Al₀.₆₂₅Ga₀.₃₇₅As₀.₇₅Sb₀.₂₅–In₀.₂₅Al₀.₆₈₇₅Ga₀.₀₆₂₅As₀.₅₆₂₅Sb₀.₄₃₇₅ heterointerface, coherently strained to (001)-oriented InP by ML-HSE06 + spin-orbit coupling (remark: this method failed a lab check) → VBO (Al₀.₆₂₅Ga₀.₃₇₅As₀.₇₅Sb₀.₂₅ − In₀.₂₅Al₀.₆₈₇₅Ga₀.₀₆₂₅As₀.₅₆₂₅Sb₀.₄₃₇₅) -0.12 eV
In₂O₃(001) surface (C2/m) by ML-r²SCAN → VBM depth below vacuum 6.99 eV
amorphous Al₆₈In₁₀Te₂₂ by ML-r2SCAN+rVV10 (remark: a learned potential made the glass) → density 4.26 g/cm³
Co3Ni4B3 (P63mc), neutral Ni vacancy, Ni-rich by ML-r²SCAN → defect formation enthalpy ΔHf 1.34 eV
GaPO₄(011̄2)/Ru(0001) interface by ML-r2SCAN+rVV10 with HSE06 band edges → n-type barrier height 2.62 eV
AlₓGa₁₋ₓAs (x = 0.125)–AlP heterointerface, coherently strained to (001)-oriented GaAs₀.₁₈₇₅P₀.₈₁₂₅ by ML-HSE06 + spin-orbit coupling (remark: this method failed a lab check) → CBO (AlP − Al₀.₁₂₅Ga₀.₈₇₅As) -0.57 eV
Sr₄SiN₄(1̄21) surface (P1̄) by ML-r²SCAN → specific surface energy 0.81 J/m2
o-HfO₂ (Pca2₁), Ta on the Hf site (Ta_Hf) by ML-PBE0 (remark: further charges may be stable) → (+/0) CTL above the VBM 4.96 eV
Ti(101̄1)–SnS₂ monolayer interface by ML-r2SCAN+rVV10 → unrelaxed interfacial cleavage energy 8.98 J/m2
Ra₂CaO₃(0001) surface (P3̄m1) by ML-r²SCAN → VBM depth below vacuum 2.47 eV
In₄Pt₃Si(101̄0) surface (R32) by ML-r²SCAN → work function φ 4.37 eV
Co₂RhIr₉ (P4/mmm) by ML-r²SCAN → G-modulus 196 GPa